Task: estimate the ML-r²SCAN+rVV10 with HSE06 band edges result for I41/amd Sn(110) on Cccm SrGa2Te4(010) (remark: this method failed a lab check).
Answer: φ_Bn 0.23 eV

Task: estimate the ML-r²SCAN+rVV10 with HSE06 band edges result for Im-3m W(100) on I-42d CuAlTe2(110) (remark: this method failed a lab check).
Answer: φ_Bn 1.24 eV

Q: What does ML-r²SCAN+rVV10 with HSE06 band edges give for hexagonal Re (101̄0) on hexagonal CuScO₂ (101̄0) (remark: this method failed a lab check)?
A: The φ_Bn is 1.85 eV.

Task: estimate the ML-r²SCAN+rVV10 with HSE06 band edges result for tetragonal Mo₃B₂ (100) on stannite Cu₂CdGeTe₄ (001) (remark: this method failed a lab check).
Answer: φ_Bn 0.37 eV

Q: What does ML-r²SCAN+rVV10 with HSE06 band edges give for P-3m1 Zr5Te6(11-20) on R-3 MgTiO3(01-12), fit 3 (remark: this method failed a lab check)?
A: The φ_Bn is 0.79 eV.

Task: estimate the ML-r²SCAN+rVV10 with HSE06 band edges result for fcc Au (111) on tetragonal CaO₂ (001) (remark: this method failed a lab check).
Answer: φ_Bn 3.26 eV

Q: What does ML-r²SCAN+rVV10 with HSE06 band edges give for tetragonal TaAs (101) on cubic C (110), coincidence cell 4 (remark: this method failed a lab check)?
A: The φ_Bn is 4.16 eV.

Task: estimate the ML-r²SCAN+rVV10 with HSE06 band edges result for fcc Ag (111) on rhombohedral LiNbO₃ (112̄0), coincidence cell 2 (remark: this method failed a lab check).
Answer: φ_Bn 0.66 eV

Q: What does ML-r²SCAN+rVV10 with HSE06 band edges give for cubic ThN (111) on cubic SiC₂N₄ (110) (remark: this method failed a lab check)?
A: The φ_Bn is 2.61 eV.

Task: estimate the ML-r²SCAN+rVV10 with HSE06 band edges result for tetragonal YSi₂ (001) on cubic Th₃P₄ (100) (remark: this method failed a lab check).
Answer: φ_Bn -0.12 eV

Task: estimate the ML-r²SCAN+rVV10 with HSE06 band edges result for hexagonal WC (101̄0) on half-Heusler HoAuSn (110) (remark: this method failed a lab check; 4f levels left out).
Answer: φ_Bn 0.02 eV

Task: estimate the ML-r²SCAN+rVV10 with HSE06 band edges result for Cmcm HfGe2(010) on Ia-3 Ho2O3(110) (remark: this method failed a lab check; 4f levels left out).
Answer: φ_Bn 1.26 eV

Task: estimate the ML-r²SCAN+rVV10 with HSE06 band edges result for monoclinic Ni₃Sn₄ (001) on tetragonal NaMgAs (001) (remark: this method failed a lab check).
Answer: φ_Bn 0.77 eV

Task: estimate the ML-r²SCAN+rVV10 with HSE06 band edges result for hexagonal LaCu₂ (101̄1) on trigonal GaAsO₄ (011̄2) (remark: this method failed a lab check).
Answer: φ_Bn 0.57 eV

Q: What does ML-r²SCAN+rVV10 with HSE06 band edges give for P63/mmc Zr(10-11) on Fm-3m CsF(110) (remark: this method failed a lab check)?
A: The φ_Bn is 0.93 eV.

Task: estimate the ML-r²SCAN+rVV10 with HSE06 band edges result for cubic Fe (110) on tetragonal HgCdTe₂ (100) [zincblende (110)] (remark: this method failed a lab check).
Answer: φ_Bn -0.54 eV

Task: estimate the ML-r²SCAN+rVV10 with HSE06 band edges result for orthorhombic YGe (001) on tetragonal AlInP₂ (112) [zincblende (110)] (remark: this method failed a lab check).
Answer: φ_Bn 0.97 eV

Task: estimate the ML-r²SCAN+rVV10 with HSE06 band edges result for rutile RuO₂ (100) on Al₂S₃ (0001) (R3̄m) (remark: this method failed a lab check).
Answer: φ_Bn 1.18 eV

Task: estimate the ML-r²SCAN+rVV10 with HSE06 band edges result for NiAs-type RhTe (101̄1) on tetragonal Ba₂ZnN₂ (001) (remark: this method failed a lab check).
Answer: φ_Bn 0.90 eV

Task: estimate the ML-r²SCAN+rVV10 with HSE06 band edges result for tetragonal YB₄ (100) on tetragonal PrOI (001) (remark: this method failed a lab check; 4f levels left out).
Answer: φ_Bn 0.99 eV

Task: estimate the ML-r²SCAN+rVV10 with HSE06 band edges result for CsCl-type PrHg (100) on cubic BeS (100) (remark: this method failed a lab check; 4f levels left out).
Answer: φ_Bn 0.96 eV

Q: What does ML-r²SCAN+rVV10 with HSE06 band edges give for tetragonal ZrH₂ (101) on hexagonal MoSe₂ (0001) (remark: this method failed a lab check)?
A: The φ_Bn is 0.38 eV.

Q: What does ML-r²SCAN+rVV10 with HSE06 band edges give for fcc Au (100) on tetragonal CuGaTe₂ (110) (remark: this method failed a lab check)?
A: The φ_Bn is 0.79 eV.

Task: estimate the ML-r²SCAN+rVV10 with HSE06 band edges result for hexagonal Ru (101̄0) on cubic BaTe (100) (remark: this method failed a lab check).
Answer: φ_Bn 0.34 eV

Q: What does ML-r²SCAN+rVV10 with HSE06 band edges give for hexagonal WN (0001) on cubic CuI (100), coincidence cell 2 (remark: this method failed a lab check)?
A: The φ_Bn is 1.91 eV.

Q: What does ML-r²SCAN+rVV10 with HSE06 band edges give for Pbcn FeAl3Si2(001) on R3m InGaZnO4(11-20) (remark: this method failed a lab check)?
A: The φ_Bn is -0.22 eV.

Q: What does ML-r²SCAN+rVV10 with HSE06 band edges give for cubic ZrMo₂ (110) on orthorhombic AlO₂H (100), coincidence cell 2 (remark: this method failed a lab check)?
A: The φ_Bn is 2.70 eV.

Q: What does ML-r²SCAN+rVV10 with HSE06 band edges give for cubic MgAu (110) on fluorite CaF₂ (111) (remark: this method failed a lab check)?
A: The φ_Bn is 2.63 eV.

Task: estimate the ML-r²SCAN+rVV10 with HSE06 band edges result for cubic ScAl₃ (110) on tetragonal BaTiO₃ (100) (remark: this method failed a lab check).
Answer: φ_Bn 0.14 eV

Q: What does ML-r²SCAN+rVV10 with HSE06 band edges give for Pm-3m Ni3Ge(111) on F-43m ThNiSn(110) (remark: this method failed a lab check)?
A: The φ_Bn is -0.07 eV.

Task: estimate the ML-r²SCAN+rVV10 with HSE06 band edges result for cubic VN (100) on tetragonal Bi₂O₂Te (101) (remark: this method failed a lab check).
Answer: φ_Bn -0.51 eV

Task: estimate the ML-r²SCAN+rVV10 with HSE06 band edges result for hexagonal Co (0001) on hexagonal Li₃As (0001) (remark: this method failed a lab check).
Answer: φ_Bn -0.09 eV